## Ca2La2O3Se2 (#139), La_Ca + Ca_La antisite pair, charge: 0
ML-DFT (r2SCAN) results
close anti-site pair energy: 0.6 eV

## MnCu2Se3 (#44), Cu_Mn + Mn_Cu antisite pair, charge: 0
ML-DFT (r2SCAN) results
close anti-site pair energy: 0.1 eV

## Sn2Zn7Na2As8 (#115), Sn_As + As_Sn antisite pair, charge: 0
ML-r2SCAN+rVV10 results
close anti-site pair energy: 1.1 eV

## Ti3MgLi2O8 (#111), Ti_Mg + Mg_Ti antisite pair, charge: 0
ML-DFT (r2SCAN) results
close anti-site pair energy: 0.6 eV

## Co4ThSb12 (#204), Th_Sb + Sb_Th antisite pair, charge: 0
ML-DFT (r2SCAN) results
close anti-site pair energy: 2.6 eV

## SrNiAuSn2 (P4/nmm), Ni and Au on each other's sites, charge: 0
ML-DFT (r2SCAN) results
close anti-site pair energy: 0.4 eV

## MgMnScO4 (P212121), Sc and Mg on each other's sites, charge: 0
ML-DFT (r2SCAN) results
close anti-site pair energy: 0.3 eV

## TaRuO4 (#109), Ta_Ru + Ru_Ta antisite pair, charge: 0
ML-DFT (r2SCAN) results
close anti-site pair energy: -0.1 eV

## Fe3Ge2Si (#191), Ge_Fe + Fe_Ge antisite pair, charge: 0
ML-DFT (r2SCAN) results
close anti-site pair energy: 2.5 eV

## Ca2HfO4 (Pbam), Ca and Hf on each other's sites, charge: 0
ML-DFT (r2SCAN) results
close anti-site pair energy: 1.4 eV

## Cd2AgBS4 (#31), Cd_Ag + Ag_Cd antisite pair, charge: 0
ML-DFT (r2SCAN) results
close anti-site pair energy: 0.3 eV

## V3Pd3O (#227), V–Pd antisite pair, charge: 0
ML-DFT (r2SCAN) results
close anti-site pair energy: 1.3 eV

## VAcO4 (#62), Ac–V antisite pair, charge: 0
ML-DFT (r2SCAN) results
close anti-site pair energy: 6.0 eV

## LaPtSi (I41md), Pt and Si on each other's sites, charge: 0
ML-DFT (r2SCAN) results
close anti-site pair energy: 0.7 eV

## Sc3AlCo2Sb3Ir2Au (#123), Ir_Au + Au_Ir antisite pair, charge: 0
ML-DFT (r2SCAN) results
close anti-site pair energy: 0.1 eV

## ZnIn3 (Pm-3m), In and Zn on each other's sites, charge: 0
ML-DFT (r2SCAN) results
close anti-site pair energy: 0.1 eV

## ScRh4Sn3 (I4/mmm), Rh and Sn on each other's sites, charge: 0
ML-DFT (r2SCAN) results
close anti-site pair energy: 2.2 eV

## In4SiS4 (Pa-3), Si and In on each other's sites, charge: 0
ML-DFT (r2SCAN) results
close anti-site pair energy: 1.3 eV

## WSrP (#129), Sr_W + W_Sr antisite pair, charge: 0
ML-r2SCAN+rVV10 results
close anti-site pair energy: 5.0 eV

## Pu3O4Te (#123), Pu_Te + Te_Pu antisite pair, charge: 0
ML-DFT (r2SCAN) results
close anti-site pair energy: 7.7 eV

## Si3CoO7 (#65), Si_Co + Co_Si antisite pair, charge: 0
ML-r2SCAN+U results
close anti-site pair energy: 3.5 eV

## NiSeO3 (#12), Se_Ni + Ni_Se antisite pair, charge: 0
ML-r2SCAN+U results
close anti-site pair energy: 3.7 eV

## BaPd5 (P6/mmm), Pd and Ba on each other's sites, charge: 0
ML-DFT (r2SCAN) results
close anti-site pair energy: 3.9 eV

## YCuO3 (C2), Cu and Y on each other's sites, charge: 0
ML-r2SCAN+U results
close anti-site pair energy: 2.4 eV

## Zn2Al5Ba (#71), Zn_Al + Al_Zn antisite pair, charge: 0
ML-DFT (r2SCAN) results
close anti-site pair energy: 0.1 eV

## Nb4IrNiCo2 (#166), Ir_Ni + Ni_Ir antisite pair, charge: 0
ML-DFT (r2SCAN) results
close anti-site pair energy: -0.2 eV

## La3CoZr5 (#193), Co_La + La_Co antisite pair, charge: 0
ML-DFT (r2SCAN) results
close anti-site pair energy: 2.4 eV

## SnLiLu3S7 (#173), Li_Sn + Sn_Li antisite pair, charge: 0
ML-DFT (r2SCAN) results
close anti-site pair energy: 2.1 eV

## CaBe5P4 (Imma), Ca and P on each other's sites, charge: 0
ML-r2SCAN+rVV10 results
close anti-site pair energy: 5.8 eV

## Mg7CaO8 (#225), Mg_Ca + Ca_Mg antisite pair, charge: 0
ML-DFT (r2SCAN) results
close anti-site pair energy: -0.3 eV

## BaP2O6 (#12), Ba_P + P_Ba antisite pair, charge: 0
ML-DFT (r2SCAN) results
close anti-site pair energy: 7.1 eV

## HfSi2 (#191), Si_Hf + Hf_Si antisite pair, charge: 0
ML-DFT (r2SCAN) results
close anti-site pair energy: 3.7 eV